Surrogate-model predictions

| Crystal | Theory | Remark | Work of separation [J/m²] |
|---|---|---|---|
| P-4m2 InGaAs2(100) [zincblende (110)] on F-43m AlAs(110) | ML-r2SCAN+rVV10 | - | 1.7 |
| hexagonal ZrB2(10-11) on top of MgCu2-type YPt2(110) | ML-r2SCAN+rVV10 | - | 3.3 |
| orthorhombic Sc2S3(001) on top of γ-Sr2GeSe4(010) | ML-r2SCAN+rVV10 | - | 0.7 |
| cubic Pd3Sn(111) on top of trigonal BaMg2P2(0001) | ML-r2SCAN+rVV10 | this method failed a lab check: work of separation | 1.5 |
| Cmc21 MoP2(010) on P-6m2 TaN(10-10) | ML-r2SCAN+rVV10 | - | 0.7 |
| normal spinel MgIn2S4(100) on top of orthorhombic SrBi2Ta2O9(100) | ML-r2SCAN+rVV10 | - | 1 |
| rhombohedral KLaTe2(10-14) on top of orthorhombic Ag3PS4(100) | ML-r2SCAN+rVV10 | - | 0.6 |
| hexagonal TaSi2(10-10) on top of tetragonal Mn2Au(103) | ML-r2SCAN+rVV10 | - | 2.9 |
| Cmcm ZrSi(001) on Im-3m V(100) | ML-r2SCAN+rVV10 | - | 3.5 |
| Fm-3m PtIn2(111) on Pnma ZrPtGe(001) | ML-r2SCAN+rVV10 | - | 2.2 |
| Mn5Si3-type Ti5Si3(10-11) on top of orthorhombic Pd3S(001) | ML-r2SCAN+rVV10 | - | 4.4 |
| body-centered cubic Mo(110) on top of tetragonal CdZnTe2(112) [zincblende (110)] | ML-r2SCAN+rVV10 | this method failed a lab check: work of separation | 2 |
| tetragonal Nb4O5(100) on top of tetragonal CuGaTe2(110) | ML-r2SCAN+rVV10 | this method failed a lab check: work of separation | 1.8 |
| Fm-3m Al(110) on C2/c NdB3O6(10-1) | ML-r2SCAN+rVV10 | this method failed a lab check: work of separation | 0.7 |
| tetragonal Pt3Ge(112) on top of Cu3Au-type NbIr3(100) | ML-r2SCAN+rVV10 | - | 4.5 |
| V(110) coating on WSi2(101) (molybdenum disilicide structure) | ML-r2SCAN+rVV10 | this method has passed no lab check, and failed one on pairs that react | 4.5 |